{"formula": "CoAsS4·H2S", "sg": "C2/c, No. 15", "xc": "ML-r2SCAN+U", "hole effective mass [m_0]": 1.86}
{"formula": "Ca5MnIn4Pd9", "sg": "Cmmm", "xc": "ML-r²SCAN", "G-modulus [GPa]": 29.2}
{"formula": "K3VO3S", "sg": "P2_1/m, No. 11", "case": "point defect Si_V", "xc": "ML-HSE06", "remark": "further charges may be stable", "E(0/-) - E_VBM [eV]": 1.10}
{"formula": "Zr5N2", "sg": "C2/c", "xc": "ML-r2SCAN+rVV10", "estimated Eg [eV]": 0.00}
{"formula": "RbLiSnSb2", "sg": "I-4m2, No. 119", "xc": "ML-r2SCAN+rVV10", "G-modulus [GPa]": 12.6}
{"formula": "tetragonal AgInSe2(101)/cubic PbS(100) junction", "xc": "ML-r2SCAN+rVV10 with HSE06 band edges", "VBO (film − the substrate) [eV]": -0.59}
{"formula": "Ca3Sn2O7", "sg": "Cmc2_1, No. 36", "xc": "ML-r2SCAN, quasi-harmonic to first order", "αV/3 at 300 K (r2SCAN) [×10⁻⁶ K⁻¹]": 7.8}
{"formula": "SrZrTi4O6", "sg": "C2/m, No. 12", "xc": "ML-r²SCAN", "estimated Eg [eV]": 0.00}
{"formula": "monolayer ZrS3 on Pt(110)", "xc": "ML-r2SCAN+rVV10 with HSE06 band edges", "remark": "this method failed a lab check", "electron injection barrier [eV]": 0.35}
{"formula": "RuSn", "sg": "P-62m, No. 189", "case": "(21-30) facet", "xc": "ML-r²SCAN", "γ_surf [J m-2]": 1.49}
{"formula": "DyIrSn", "sg": "P-62m, No. 189", "xc": "ML-r²SCAN", "remark": "4f levels left out", "estimated Eg [eV]": 0.00}
{"formula": "melt-quenched amorphous Si–Lu–Al–Ca–O (17.8 at.% Si, 8.2 at.% Lu, 7.4 at.% Al, 3.7 at.% Ca and 62.8 at.% O)", "xc": "ML-r²SCAN", "remark": "a learned potential made the glass", "static dielectric constant": 7.7}